Predictions of a model fitted to DFT for known or invented materials.

We ran ML-r²SCAN+rVV10 on scheelite-type LiYF4(101) covered by Pb(111) (remark: this method failed a lab check) and found that its work of separation is 0.27 J/m².
We ran ML-r²SCAN+rVV10 on a-Li20.9Ba14.6Hf13.1O51.3 (remark: a learned potential made the glass) and found that its density is 5.86 g/cm³.